Estimates for ideal, clean interfaces

compound	functional	remark	separation work [J m⁻²]
Hf2S(0001) covered by TaNi3(001)	surrogate r2SCAN+rVV10	-	4.69
CaSnF6(11-20) covered by MoSi2(101)	surrogate r2SCAN+rVV10	this method failed a lab check: work of separation	0.9
K2O(111) covered by RhSi(111)	surrogate r2SCAN+rVV10	this method failed a lab check: work of separation	0.74
KH(110) covered by Ti5Se4(100)	surrogate r2SCAN+rVV10	this method failed a lab check: work of separation	0.44
Pm-3m KMgF3(100) on C2/m AlNbO4(001)	surrogate r2SCAN+rVV10	-	1.27
I4/mcm Ta2Ni(110) on I4/mmm MoSi2(001)	surrogate r2SCAN+rVV10	-	4.65
Sb2Te3(0001) covered by Nb3Ge(111)	surrogate r2SCAN+rVV10	this method failed a lab check: work of separation	2.41
Ba2SnO4(001) covered by YAg(100)	surrogate r2SCAN+rVV10	this method failed a lab check: work of separation	1.52